Estimates, from a fitted model

For each compound: ML-estimated E_g [eV]; ML-estimated tensile modulus [GPa]; ML-estimated melting point [K]; ML-estimated formation enthalpy [eV/atom]; ML-estimated highest Γ-point phonon frequency [cm⁻¹]
HRhO2: 2.05 203 1366 -1.0 1685
monoclinic Bi2Li2Se6Si (Cc): 1.16 39.6 950 -0.67 469
Sc0.3Al0.7H5C6P2O6: 3.90 25.6 640 -1.0 3137
Bi2Te0.87Se2.13: 0.24 51 947 -0.25 162
Ga0.08B0.92: 1.89 382 1778 -0.04 1115
orthorhombic Sr(GaSe2)2 (Fddd): 2.91 52 1272 -1.2 287
AlBr1.5Cl1.5: 5.91 10.9 361 -1.6 511
Rb2GeBr6: 2.41 16.7 746 -1.3 243
P4/nmm GdCuTeO: 2.16 79 1706 -2.0 434
Mg(BSe2)2: 2.85 59 996 -0.59 741
PbTe2H2O8: 3.21 85 941 -1.1 1687
BeAg2SiTe4: 1.84 49.7 997 -0.20 452
CuH6C6N4Br2: 2.39 18.8 527 0.02 3535
Cs2PdO2: 1.77 54 1106 -1.2 525
Fe2AgSbS4: 1.25 51 1079 -0.41 376
Ba2FeF0.99K0.01O3: 2.45 99 1623 -2.9 620